Formula; Space group; System; Method; Remark; Result
amorphous As0.38Se0.06S0.56; -; -; an ML model of a learned potential; -; mass density ρm 3.1 g/cm³
amorphous B0.47Y0.33Ti0.11Nb0.09O1.645; -; -; ML-r²SCAN with HSE06's shift; "a learned potential made the glass; this method failed a lab check"; estimated Tauc-plot optical bandgap 4.4 eV
Nd2GeS5; P21/c; -; an ML model of a calculation of effective masses (r²SCAN on HSE06's structure, without spin-orbit coupling); -; average hole effective mass 1.4 m_e
K2TiO2Se; Cmcm; Cl on Se's site; ML-r²SCAN with HSE06 band edges; further charges may be stable; transition level ε(1+/0) measured from the VBM 2.7 eV
Zn3Ir/amorphous zirconia interface; -; -; ML-r²SCAN; a learned potential made the glass; unrelaxed work of separation 1.2 J m⁻²
Na2GeO3; Cmc21; -; ML-r²SCAN; -; estimated electronic band gap 3.8 eV
ZrMnC2; Immm; neutral Zr monovacancy (V_Zr), μ_Zr at the Zr-rich limit; ML-r²SCAN; -; formation enthalpy 5.5 eV
Lu2Pd2Sn; P4/mbm; (111) surface; ML-r²SCAN; -; workfunction 3.8 eV
Ir; Fm-3m; dilute Zn solute; ML-r²SCAN; -; ΔH_sol (elemental solute reference) -0.2 eV
amorphous Sn0.4Ge0.22Se0.38; -; -; ML-r²SCAN+rVV10; a learned potential made the glass; material density 5.4 g/cm³
Ca4TbO(AlO3)3; Cm; -; ML-r²SCAN; without LO-TO splitting; top zone-centre optical mode 866 cm-1
Zr2Pd in contact with β-Ga2O3(-201); -; -; ML-r²SCAN; -; interfacial energy γ -4.0 J m⁻²
β-Al0.25In0.25Ga1.5O3/β-(Al0.625Ga0.375)2O3 heterojunction on β-Al1.5In0.25Ga0.25O3(001); -; -; an ML model of a dielectric-dependent hybrid + spin-orbit coupling; this method failed a lab check; valence-band edge of β-Al0.25In0.25Ga1.5O3 above that of β-Al1.25Ga0.75O3 0.3 eV
β-gallia-structured alumina(100) covered by zinc(0001); -; -; ML-r²SCAN+rVV10 with HSE06 band edges; -; Schottky barrier to the conduction band 2.7 eV
thorium diselenide (101) (Pnma) deposited on indium(III) selenide (10-10) (P61); -; -; ML-r²SCAN+rVV10; this method failed a lab check; work of interfacial separation 0.6 J m⁻²
CaNb2O6; Pnma; Ca migration by the vacancy mechanism, charge: 2, path: the easiest; ML-HSE06 on a learned potential's paths; -; migration energy 2.8 eV
Na4Ni3W2S11; Pbam; absolute temperature 300 K; ML-r²SCAN; -; phonon thermal conductivity of the isotopically pure crystal 1.4 W/mK
BaZr(VO4)2; C2/c; -; ML-r²SCAN; without LO-TO splitting; top zone-centre optical mode 968 cm-1
amorphous Mg oxide; -; -; ML-r²SCAN+rVV10; a learned potential made the glass; Young's modulus 125 GPa
Fm-3m Ir(111) on P63/mmc SrIn2P2(0001); -; -; ML-r²SCAN+rVV10 with HSE06 band edges; this method failed a lab check; Schottky barrier to the conduction band 1.0 eV
Pt5Be3; P4/mmm; -; ML-HSE; -; estimated electronic band gap 0.0 eV
tungsten(110) (Im-3m) deposited on zinc selenide (100) (F-43m), coincidence cell 2; -; -; ML-r²SCAN+rVV10; this method failed a lab check; work of interfacial separation 2.4 J m⁻²
Cu(001) on SrF2(110) (fluorite structure); -; -; ML-r²SCAN+rVV10 with HSE06 band edges; -; Schottky barrier to the conduction band 3.8 eV
a-SiO2/a-HfO2 interface with Yb–Sr oxide interlayer (cation ratio 75:25); -; -; ML-r²SCAN; "a learned potential made the glass; this method failed a lab check; the HfO2 is largely crystalline"; shift in threshold voltage -0.53 V
amorphous As0.17Sb0.11Se0.72; -; -; ML-HSE; a learned potential made the glass; estimated band gap (tail states excluded) 1.9 eV
Zr3O; Imma; -; ML-r²SCAN; -; shear modulus 71 GPa
bismuth phosphate (10-10) (P3121) deposited on RbHoSe2(0001) (R-3m); -; -; ML-r²SCAN+rVV10; this method failed a lab check; work of interfacial separation 0.7 J m⁻²
SmP5O14(100); P21/c; from the bulk band edges; ML-HSE; 4f levels left out; ionization energy 9.9 eV
C2H3ON5; P21/m; -; ML-r²SCAN; -; E_form 0.0 eV atom⁻¹
amorphous SiO2/HfO2 with an oxide layer of 75% Ta and 25% Be; -; -; ML-r²SCAN; "a learned potential made the glass; this method failed a lab check; the HfO2 is largely crystalline"; shift in threshold voltage -0.07 V
CoAs on 4H-SiC(000-1); -; -; ML-r²SCAN; -; interfacial energy γ 1.6 J m⁻²
yttrium scandate (110) (Pnma)/RbLaO2(10-14) (R-3m) interface; -; -; ML-r²SCAN+rVV10 with HSE06 band edges; -; valence-band edge of YScO3 above that of RbLaO2 -0.3 eV